Surrogate-model predictions

| Crystal | Symmetry | System | Method | Remark | Result |
|---|---|---|---|---|---|
| rock-salt titanium(IV) carbide | Fm$\bar{3}$m, No. 225 | vacancy-assisted diffusion of substitutional ruthenium on titanium sites | ML-r2SCAN | - | migration barrier 5 eV |
| HfZrO$_{4}$ (hafnium zirconate) | Pc, No. 7 | defect pair of hafnium-site calcium and hafnium-site sodium, ordered alloy | ML-HSE06 | shallow levels aren't counted | transition level below conduction band (0/-1) 4.57 eV |
| rutile titanium(IV) oxide | - | defect pair of titanium-site beryllium and titanium-site manganese | estimated HSE06 | - | binding energy (positive if they attract) (Be_Ti(-2) + Mn_Ti(+1) → Be_Ti–Mn_Ti(-1)) 0.34 eV |
| Si$_{2}$N$_{2}$O (disilicon dinitride oxide) | Cmc2$_{1}$, No. 36 | defect pair of silicon-site boron and nitrogen-site iodine | ML-HSE06 | - | binding energy (positive if they attract) (B_Si(-1) + I_N(0) → B_Si–I_N(-1)) 1.12 eV |